BiCd2Te4 (space group R-3m, #166) by ML-r²SCAN+rVV10 => formation enthalpy -0.26 eV per atom
FLa5PdSi2 (space group C2/c, #15) by ML-r2SCAN meta-GGA => formation enthalpy -1.17 eV per atom